ML-r2SCAN+rVV10 with HSE06 band edges predicts that a S_F center in BaMgBiF (space group P4/nmm, tetragonal) (remark: further charges may be stable) has an acceptor ionization energy (0/1−) of 0.23 eV. ML-GW (G0W0 from r2SCAN) predicts that C14H26N4O8S (space group P1) has an estimated band gap of 7.34 eV. ML-r2SCAN+rVV10 with HSE06 band edges gives P63/mmc AgCoO2(10-12) on F-43m ZnS(111)A a ΔEv (AgCoO2 relative to ZnS) of -0.05 eV. ML-r2SCAN+rVV10 predicts that amorphous Mg10Se77S13 (remark: a learned potential made the glass) has a formation energy per atom (E_form) of -0.10 eV/atom.